Machine-learning estimates, not calculations

ML-r2SCAN+rVV10 gives tetragonal Na₄OI₂(001) on a tetragonal Ba₃In₂O₆(001) substrate a work of separation (WoS) of 0.28 J/m^2. ML-r2SCAN+rVV10 predicts that rhombohedral SrSn₂As₂(0001) on a triclinic CaGe₂O₅(101̄) substrate (remark: this method failed a lab check: work of separation) has a work of separation (WoS) of 0.69 J/m^2. ML-r2SCAN+rVV10 gives Fm-3m NbN(100) on Cmc21 BaZnF4(010) (remark: this method failed a lab check: work of separation) a work of separation (WoS) of 0.67 J/m^2. ML-r2SCAN+rVV10 gives tetragonal SnO₂(101) on an orthorhombic Mg₂SiO₄(100) substrate a work of separation (WoS) of 1.89 J/m^2. ML-r2SCAN+rVV10 predicts that trigonal AgScSe₂(101̄0) on a TiO₂(110) [P4₂/mnm] substrate has a work of separation (WoS) of 1.21 J/m^2. ML-r2SCAN+rVV10 gives the interface between Ce(111) and Ti-terminated Ti₂SnC(0001) (remark: this method has passed no lab check, and failed one on pairs that react) an interfacial cleavage energy of 2.95 J/m^2. ML-r2SCAN+rVV10 predicts that P-3m1 TiSe2(0001) on P6322 BaAl2O4(10-10) (remark: this method failed a lab check: work of separation) has a work of separation (WoS) of 0.43 J/m^2. ML-r2SCAN+rVV10 predicts that P4/nmm PbClF(001) on P63mc CdBr2(0001) [4H polytype] has a work of separation (WoS) of 0.19 J/m^2. ML-r2SCAN+rVV10 gives Pmc21 ScAlN2(010) [wurtzite (10-10)] on R-3m KPrO2(10-14) a work of separation (WoS) of 1.09 J/m^2. ML-r2SCAN+rVV10 predicts that P63/mmc Hf(0001) on Cmcm BaZnOS(110) (remark: this method failed a lab check: work of separation) has a work of separation (WoS) of 3.09 J/m^2. ML-r2SCAN+rVV10 gives tetragonal CaHBr(001) on an orthorhombic BaCO₃(101) substrate a work of separation (WoS) of 0.21 J/m^2. ML-r2SCAN+rVV10 predicts that rhombohedral KLaTe₂(101̄4) on a trigonal SiO₂(101̄1) substrate has a work of separation (WoS) of 1.29 J/m^2.